Estimates, from a fitted model

For each compound: ML-estimated refractive index n; ML-estimated enthalpy of formation from the elements [eV/atom]; ML-estimated band gap [electron-volts]; ML-estimated Debye temperature [kelvin]; ML-estimated room-temperature thermal conductivity [W/(m K)]
NH₄CdF₃: 1.49, -1.41, 6.07, 296, 1.50
potassium rubidium thulium oxide K₀.₀₈Rb₀.₉₂TmO₂: 1.84, -3.09, 5.68, 358, 2.98
P2₁ Ag₂SF·H₂O: 1.96, -0.76, 2.61, 174, 0.55
CuC₂N₂: 1.80, 0.38, 3.88, 224, 2.29
Pnma GeS₀.₂Se₀.₈: 3.84, -0.29, 1.26, 229, 1.46
LiMnH4Cl3O2: 1.62, -1.40, 5.41, 301, 1.07
ScNa₃B₄O₉: 1.59, -2.77, 4.92, 532, 2.35
Cu₅Mn₂Ca₃Ba₆O₁₆: 2.38, -2.29, 1.37, 359, 1.84
europium gallium selenide EuGa₄Se₇: 2.57, -1.05, 2.40, 219, 0.95
La₂K₃As₃O₁₂: 1.73, -2.46, 5.25, 371, 2.05
Mg₂K₆C₄SO₁₆: 1.54, -2.15, 7.05, 423, 1.60
NH₄HgBr₃: 1.90, -0.51, 3.11, 141, 0.66
Ba4Sr3Mg5F24: 1.44, -4.04, 9.66, 361, 1.60
NaH₃Co₂S₂O₁₀: 1.63, -1.51, 3.97, 449, 2.27
lithium hafnate (C2/c): 1.92, -3.08, 5.80, 485, 3.75
rubidium magnesium iodide (P6₃/mmc): 1.89, -1.48, 4.57, 122, 0.52
NaKTeO₄: 1.61, -1.67, 3.48, 326, 2.17
nickel lead fluoride NiPb₂F₆: 1.75, -2.33, 4.49, 267, 1.25
CsSCAs: 1.98, -0.33, 2.94, 127, 1.20
Co₃Mg₂H₂₉N₇Cl₇O₇: 1.63, -0.91, 3.61, 369, 1.71
LiSb: 3.59, -0.44, 0.57, 217, 6.8
BaPt2F8: 1.60, -2.19, 1.77, 203, 1.00
potassium rubidium fluoride K₀.₇₅Rb₀.₂₅F: 1.37, -2.93, 10.20, 299, 2.59
MnNa₃AsCO₇: 1.59, -1.94, 3.79, 399, 1.64